Estimated by a model fitted to DFT

Calculations on Zn(Si)-V(O) in alpha-quartz silica with estimated HSE06 yield an E_bind for Zn(Si) (q = -1) + V(O) (q = 0) ⇌ (Zn(Si)-V(O)) (q = -1) (> 0 is attractive) of 3.25 eV. Calculations on P on Mg's site next to interstitial Cu in MgO (Fm-3m) with estimated HSE06 yield an E_bind for neutral pair from neutral constituents (> 0 is attractive) of 3.05 eV. With ML-predicted HSE06, we obtain for Zr(Al)-Co(i) in alpha-alumina an E_bind for Zr(Al) (q = 0) + Co(i) (q = 0) ⇌ (Zr(Al)-Co(i)) (q = 0) (> 0 is attractive) of 1.38 eV. With estimated HSE06, we obtain for Na(Hf)-Sr(Hf) in monoclinic hafnium oxide an E_bind for E_F at midgap (> 0 is attractive) of -1.05 eV. With ML-estimated HSE06, we obtain for Zn on La's site next to a vacancy of La in hexagonal La2O3 (P-3m1) an E_bind for Zn(La) (q = -3) + V(La) (q = -3) ⇌ (Zn(La)-V(La)) (q = -6) (> 0 is attractive) of -0.76 eV. With surrogate HSE06, we obtain for Hf(Zn)-V(O) in InGaZnO4 (IGZO) (P2/m) (ordered arrangement of the alloy atoms) (remark: shallow levels aren't counted) a transition level ε(4+/2+) measured from the VBM of 2.01 eV. With ML-HSE06, we obtain for Ta(Sn)-Co(i) in rutile tin dioxide (P4_2/mnm) (remark: shallow levels aren't counted) a transition level ε(4+/3+) measured from the VBM of 0.31 eV. With ML-predicted r²SCAN, we obtain for diffusion of interstitial Be in WS2 (tungsten disulfide) (P6_3/mmc) (bulk 2H, charge state +2) a migration barrier of 0.63 eV. Calculations on Ca(Zr)-W(Zr) in monoclinic zirconia (P2_1/c) with ML-HSE06 (remark: shallow levels aren't counted) yield a transition level ε(3+/2+) measured from the VBM of 0.21 eV. Calculations on P(C)-Pd(Si) in 4H-silicon carbide with ML-estimated HSE06 yield an E_bind for P(C) (q = +1) + Pd(Si) (q = -1) ⇌ (P(C)-Pd(Si)) (q = 0) (> 0 is attractive) of 0.97 eV. Calculations on diffusion of interstitial As in ZnTe (zinc telluride) (F-43m) (zinc-blende, charge state +2) with ML-r²SCAN yield a migration barrier of 0.63 eV. Calculations on F(O)-N(i) in β-gallium oxide with surrogate HSE06 yield an E_bind for F(O) (q = +1) + N(i) (q = +1) ⇌ (F(O)-N(i)) (q = +2) (> 0 is attractive) of -0.36 eV. With surrogate HSE06, we obtain for Ag(Ge)-Sb(Ge) in α-quartz germanium dioxide an E_bind for Ag(Ge) (q = -3) + Sb(Ge) (q = +1) ⇌ (Ag(Ge)-Sb(Ge)) (q = -2) (> 0 is attractive) of 2.08 eV. With ML-estimated HSE06, we obtain for C(O)-In(Zn) in wurtzite zinc oxide (remark: shallow levels aren't counted) a transition level ε(5+/3+) measured from the VBM of 0.04 eV. With surrogate HSE06, we obtain for As on B's site next to In on B's site in h-BN (P63/mmc) an E_bind for As(B) (q = +2) + In(B) (q = 0) ⇌ (As(B)-In(B)) (q = +2) (> 0 is attractive) of 0.22 eV. With ML-predicted HSE06, we obtain for Cd(Si)-Nb(Si) in Si2N2O (disilicon dinitride oxide) (Cmc2_1) (remark: shallow levels aren't counted) a transition level ε(2-/3-) measured from the VBM of 5.63 eV. Calculations on C on Be's site next to N on O's site in wurtzite BeO (P63mc) with estimated HSE06 yield an E_bind for C(Be) (q = -4) + N(O) (q = -1) ⇌ (C(Be)-N(O)) (q = -5) (> 0 is attractive) of -0.74 eV. With ML-HSE06, we obtain for O(i)-O(i) in diamond cubic silicon (Fd-3m) an E_bind for O(i) (q = 0) + O(i) (q = 0) ⇌ (O(i)-O(i)) (q = 0) (> 0 is attractive) of 0.64 eV. Calculations on Cu(Ga)-I(As) in cubic gallium arsenide with estimated HSE06 yield an E_bind for Cu(Ga) (q = -2) + I(As) (q = +2) ⇌ (Cu(Ga)-I(As)) (q = 0) (> 0 is attractive) of 1.62 eV. With surrogate HSE06, we obtain for Be on Sr's site next to interstitial F in tetragonal SrTiO3 (I4/mcm) an E_bind for Be(Sr) (q = 0) + F(i) (q = -1) ⇌ (Be(Sr)-F(i)) (q = -1) (> 0 is attractive) of 0.35 eV. With ML-estimated HSE06, we obtain for C(N)-Cl(N) in hexagonal gallium nitride an E_bind for neutral pair from neutral constituents (> 0 is attractive) of 3.11 eV. Calculations on P on Ce's site next to a vacancy of O in ceria (CeO2) (Fm-3m) with surrogate HSE06 yield an E_bind for P(Ce) (q = +1) + V(O) (q = +2) ⇌ (P(Ce)-V(O)) (q = +3) (> 0 is attractive) of 0.51 eV. With ML-estimated HSE06, we obtain for Ti(Al)-Na(i) in 2H-aluminum nitride an E_bind for Ti(Al) (q = -1) + Na(i) (q = +1) + e⁻ ⇌ (Ti(Al)-Na(i)) (q = -1) (> 0 is attractive) of 1.21 eV. Calculations on Be(Hf)-V(Hf) in ordered Hf0.5Zr0.5O2 (Pc) (ordered arrangement of the alloy atoms) with ML-HSE06 yield an E_bind for E_F at the CBM (> 0 is attractive) of -0.52 eV.